Estimated by a model fitted to DFT

{"formula": "4H-SiC", "sg": "P63mc", "case": "Y-on-C substitution as a nearest neighbour of the F_Si substitutional defect", "xc": "surrogate HSE06", "neutral binding energy [eV]": 4.09}
{"formula": "monoclinic zirconia", "sg": "No. 14", "case": "rhenium replacing zirconium paired with interstitial vanadium", "xc": "estimated HSE06 hybrid DFT", "binding energy (positive if they attract) (Re_Zr(-1) + vanadium_i(0) → Re_Zr–vanadium_i(-1)) [eV]": 1.27}
{"formula": "HfO2", "sg": "Pca21", "case": "+4 state of the interstitial W atom, polar orthorhombic", "xc": "ML-estimated HSE06", "migration enthalpy [eV]": 2.88}
{"formula": "Hf0.5Zr0.5O2 in hafnia's polar orthorhombic form, with Hf and Zr in alternate (001) planes", "case": "Si occupying one Hf site in the first coordination shell of F on the O sublattice", "xc": "surrogate HSE06", "pair binding energy for a Fermi level at the conduction band's bottom [eV]": 1.11}
{"formula": "wurtzite AlN", "case": "Ba_Al-Ca_Al pair", "xc": "ML-HSE06", "energy lowering upon pairing, Ba_Al(+1) + Ca_Al(+1) → Ba_Al–Ca_Al(+2) [eV]": 0.55}
{"formula": "c-Si", "case": "defect pair of substitutional carbon and an interstitial vanadium atom", "xc": "estimated HSE06", "remark": "shallow levels aren't counted", "(1+/0) CTL below the CBM [eV]": 0.35}
{"formula": "beta-Ga2O3", "sg": "C2/m", "case": "K-on-Ga substitution as a nearest neighbour of a vacancy left by a missing O atom", "xc": "ML-predicted HSE06", "remark": "shallow levels aren't counted", "energy of the +1/0 transition above the valence band top [eV]": 0.88}
{"formula": "InGaAs2", "sg": "P-4m2", "case": "Hf interstitial [+1], ordered zinc-blende", "xc": "estimated r2SCAN", "migration barrier [eV]": 1.35}
{"formula": "ZnSe", "sg": "F-43m", "case": "Ru in interstitial configuration in the +1 charge state, zinc-blende", "xc": "ML-estimated r2SCAN", "long-range migration barrier [eV]": 0.61}
{"formula": "α-Al2O3", "case": "Si occupying one O site directly beside Si on the Al sublattice", "xc": "ML-HSE06", "binding energy for Si_Al(-1) + Si_O(-2) → Si_Al–Si_O(-3) [eV]": 1.65}
{"formula": "wurtzite GaN", "case": "Ba on Ga's site next to Cl on N's site", "xc": "estimated HSE06", "binding energy of the complex formed via Ba_Ga(-1) + Cl_N(+2) → Ba_Ga–Cl_N(+1) [eV]": 1.36}
{"formula": "tetragonal SrTiO3", "case": "single Na interstitial and the N-on-O substitution side by side", "xc": "surrogate HSE06", "remark": "shallow levels aren't counted", "ε(+5/+4) above the valence band maximum [eV]": 1.43}
{"formula": "MgO", "sg": "Fm-3m", "case": "Nb_Mg-Li_i pair", "xc": "ML-predicted HSE06", "binding energy (positive if they attract) (Fermi level at the conduction band's bottom) [eV]": 0.6}
{"formula": "h-BN", "sg": "P63/mmc", "case": "B on N's site next to interstitial Mn", "xc": "surrogate HSE06", "neutral-state association energy [eV]": 4.57}
{"formula": "InP", "case": "Ni interstitial carrying total charge 0, zinc-blende", "xc": "estimated HSE06", "long-range migration barrier [eV]": 0.69}
{"formula": "zinc-blende ZnS", "case": "nearest-neighbour pair of an interstitial N atom and interstitial H", "xc": "estimated HSE06", "E_B (neutral) [eV]": 3.36}